{"formula": "Rh2MgSi", "sg": "Pmmn", "xc": "ML-r2SCAN meta-GGA", "rms Fermi velocity [×10⁵ m/s]": 6.22}
{"formula": "V4MoTi5", "sg": "P4/mmm", "xc": "ML-r2SCAN meta-GGA", "rms Fermi velocity [×10⁵ m/s]": 2.33}
{"formula": "Ga8As", "sg": "I212121", "xc": "ML-r2SCAN meta-GGA", "rms Fermi velocity [×10⁵ m/s]": 10.0}
{"formula": "La3Ti2Cr9", "sg": "Immm", "xc": "ML-r2SCAN meta-GGA", "rms Fermi velocity [×10⁵ m/s]": 1.91}
{"formula": "Ca2Y4Cr9Co3", "sg": "P-42m", "xc": "ML-r2SCAN meta-GGA", "rms Fermi velocity [×10⁵ m/s]": 2.02}
{"formula": "SrCoNi2", "sg": "R-3m", "xc": "ML-r2SCAN meta-GGA", "rms Fermi velocity [×10⁵ m/s]": 3.31}
{"formula": "FeIrSn", "sg": "F-43m", "xc": "ML-r2SCAN meta-GGA", "rms Fermi velocity [×10⁵ m/s]": 5.65}
{"formula": "PtAuAg2", "sg": "P4/mmm", "xc": "ML-r2SCAN meta-GGA", "rms Fermi velocity [×10⁵ m/s]": 10.4}
{"formula": "Fe2NiAg8Sn3", "sg": "P1", "xc": "ML-r2SCAN meta-GGA", "rms Fermi velocity [×10⁵ m/s]": 5.19}
{"formula": "CaScAu4Cu2", "sg": "R-3m", "xc": "ML-r2SCAN meta-GGA", "rms Fermi velocity [×10⁵ m/s]": 7.03}
{"formula": "NbPt7As2", "sg": "I4/mmm", "xc": "ML-r2SCAN meta-GGA", "rms Fermi velocity [×10⁵ m/s]": 4.01}
{"formula": "K2SmBi2Au5", "sg": "Fmm2", "xc": "ML-r2SCAN meta-GGA", "rms Fermi velocity [×10⁵ m/s]": 5.47}
{"formula": "HfCuZn2", "sg": "Cmcm", "xc": "ML-r2SCAN meta-GGA", "rms Fermi velocity [×10⁵ m/s]": 4.65}
{"formula": "Al5Mg5Co2", "sg": "C2/m", "xc": "ML-r2SCAN meta-GGA", "rms Fermi velocity [×10⁵ m/s]": 4.95}
{"formula": "Ba2CuSc4Ga3", "sg": "P-4m2", "xc": "ML-r2SCAN meta-GGA", "rms Fermi velocity [×10⁵ m/s]": 2.34}
{"formula": "BaSr4Zn2", "sg": "Cmmm", "xc": "ML-r2SCAN meta-GGA", "rms Fermi velocity [×10⁵ m/s]": 3.10}
{"formula": "La5ZnGe3", "sg": "P63/mcm", "xc": "ML-r2SCAN meta-GGA", "rms Fermi velocity [×10⁵ m/s]": 2.54}
{"formula": "Y2Rh", "sg": "C2/m", "xc": "ML-r2SCAN meta-GGA", "rms Fermi velocity [×10⁵ m/s]": 3.15}
{"formula": "Ba5Mg2Fe2CoNi", "sg": "P4/mmm", "xc": "ML-r2SCAN meta-GGA", "rms Fermi velocity [×10⁵ m/s]": 2.59}
{"formula": "Lu2Pt3Si5", "sg": "I4/mcm", "xc": "ML-r2SCAN meta-GGA", "rms Fermi velocity [×10⁵ m/s]": 4.88}
{"formula": "LaPtCuGe2", "sg": "I-4m2", "xc": "ML-r2SCAN meta-GGA", "rms Fermi velocity [×10⁵ m/s]": 7.35}
{"formula": "Ca2YMg4Si3Pd5", "sg": "Pmma", "xc": "ML-r2SCAN meta-GGA", "rms Fermi velocity [×10⁵ m/s]": 4.75}
{"formula": "CoRhGe2", "sg": "P21/m", "xc": "ML-r2SCAN meta-GGA", "rms Fermi velocity [×10⁵ m/s]": 3.56}
{"formula": "Ni7Ag14Sn2Au", "sg": "Imma", "xc": "ML-r2SCAN meta-GGA", "rms Fermi velocity [×10⁵ m/s]": 5.09}